Output of a DFT surrogate for materials that may not exist (not calculations).

ML-DFT (r2SCAN) run on Ni8Ga2Nb2MnCa(001) (space group I4/mmm, no. 139) finished: E_vac − EF = 2.5 eV
ML-r2SCAN+rVV10 run on FeSiPt (space group Cmcm), (001) surface finished: E_vac − EF = 4.8 eV